Crystal; Functional; Remark; Volumetric mass density [g/cm3]
amorphous Fe54B31Zr15; ML-DFT (r2SCAN); a learned potential made the glass; 6.9
a-Si₀.₈₃P₀.₁₄Zr₀.₀₃O₁.₂₄N₀.₅₆; ML-r²SCAN+rVV10; a learned potential made the glass; 2.6
amorphous ZnO/Al₂O₃/Na₂O-doped SiO₂ (12.3 mol% ZnO, 7.3 mol% Al₂O₃ and 4.5 mol% Na₂O); ML-r²SCAN+rVV10; a learned potential made the glass; 2.5
amorphous Zn70S30; ML-r²SCAN+rVV10; a learned potential made the glass; 4.9
a-Al₂O₃-GeO₂-HfO₂ (40.3 mol% GeO₂ and 15.8 mol% HfO₂, balance Al₂O₃); ML-r²SCAN+rVV10; a learned potential made the glass; 4.5
a-Al₀.₆Hf₀.₄O₁.₁₉N₀.₃₄; ML-r²SCAN+rVV10; a learned potential made the glass; 6.3
amorphous Co58W30Al12; ML-DFT (r2SCAN); a learned potential made the glass; 12.2
amorphous Fe₅₁Si₂₅Zr₂₀Cu₄ alloy; ML-DFT (r2SCAN); a learned potential made the glass; 6.6
a-Ti₀.₃₈Zn₀.₃₆Si₀.₂₆O₀.₆₆N₀.₆₆; ML-r²SCAN+rVV10; a learned potential made the glass; 4.2
a-In₂O₃-SnO₂-P₂O₅ (33.1 mol% In₂O₃ and 10.8 mol% P₂O₅, balance SnO₂); ML-r²SCAN+rVV10; a learned potential made the glass; 6.1
amorphous Co₄₅Mn₄₂B₁₃ alloy; ML-DFT (r2SCAN); a learned potential made the glass; 7.3
a-Y0.64Hf0.36O0.609N0.714; ML-r²SCAN+rVV10; a learned potential made the glass; 6.8
a-Nb₂O₅-Ta₂O₅-HfO₂ (33.3 mol% HfO₂ and 30 mol% Ta₂O₅, balance Nb₂O₅); ML-r²SCAN+rVV10; a learned potential made the glass; 6.2
a-Hf₀.₉₂Sr₀.₀₈O₁.₁₅N₀.₅₂; ML-r²SCAN+rVV10; a learned potential made the glass; 9.4
a-Al₂O₃-MgO (41.8 mol% Al₂O₃, balance MgO); ML-r²SCAN+rVV10; a learned potential made the glass; 3.0
a-SiO₂-ZrO₂-MgO-B₂O₃ (18.8 mol% ZrO₂, 12.6 mol% MgO and 4.7 mol% B₂O₃, balance SiO₂); ML-r²SCAN+rVV10; a learned potential made the glass; 2.9